{"formula": "Ge₃Sb₄", "sg": "Pm", "case": "(001)-oriented surface", "xc": "ML-GGA-PBEsol", "surface energy per unit area [J/m^2]": 0.33}
{"formula": "RbAgZrTe3", "sg": "P21/m", "xc": "ML-DD-r2SCANH with spin-orbit coupling", "predicted electronic band gap [eV]": 0.78}
{"formula": "NaTaO₃/KNbO₃ interface, coherently strained to (001)-oriented SrTiO₃", "xc": "an ML model of a dielectric-dependent hybrid + SOC", "remark": "this method failed a lab check", "valence band offset Ev(NaTaO₃) − Ev(KNbO₃) [eV]": -0.31}
{"formula": "LaTa2Tc2Co", "sg": "Pmma", "xc": "ML-r²SCAN", "shear modulus G [GPa]": 58}
{"formula": "Ca₃Ni₂P₄", "sg": "C2/m", "xc": "ML-r²SCAN", "enthalpy of formation [eV per atom]": -1.03}
{"formula": "InAs/In0.75Al0.25As0.75Sb0.25 on GaSb(001)", "xc": "ML-HSE06 + SOC", "remark": "this method failed a lab check", "valence band offset Ev(InAs) − Ev(In₀.₇₅Al₀.₂₅As₀.₇₅Sb₀.₂₅) [eV]": -0.12}
{"formula": "SeS glass (atomic ratio Se:S = 52:48)", "xc": "an ML model of a learned potential", "density (d) [g/cc]": 3.10}
{"formula": "BiTaO₄ (110) (Pnna)/Mg₂GeO₄ (110) (Fd-3m)", "xc": "ML-r2SCAN+rVV10 with HSE06 band edges", "valence band offset Ev(BiTaO₄) − Ev(Mg₂GeO₄) [eV]": 0.41}
{"formula": "Pt (111)/rock salt-structured VC (001) stack", "xc": "ML-r2SCAN+rVV10", "remark": "this method failed a lab check", "work of separation [J/m^2]": 2.98}
{"formula": "Mo3P on AlGaN2(000-1)", "xc": "ML-r²SCAN", "interfacial energy γ [J/m^2]": 1.53}
{"formula": "InW₄Se₈", "sg": "F-43m", "case": "neutral V_Se, under selenium-rich conditions", "xc": "ML-r2SCAN+rVV10", "E_form [eV]": 3.21}
{"formula": "SrRh₂O₄", "sg": "Fd-3m", "xc": "ML-r²SCAN", "r2SCAN-BTE orientationally averaged lattice thermal conductivity at 300 K in the isotopically pure limit [W/mK]": 11.7}